Estimates for ideal, clean interfaces

Pm-3m TmMg(100) on Fm-3m Ar(100); surrogate r2SCAN+rVV10 (remark: this method failed a lab check: work of separation); work of separation: 0.2 J/m²